These calculated values have been blurred a little, so none is exact

crystal, case, functional, E(0/1-) - E_VBM [eV]
wurtzite GaN, Li_Ga–H_i complex, approximate HSE06 hybrid DFT, 0.53